ML-r2SCAN gives LaPd2Sb2 (I4/mmm) a lowest plasmon energy of 13 eV.
ML-r2SCAN gives Al2Hf3Ru2 (C2/m) a lowest plasmon energy of 18 eV.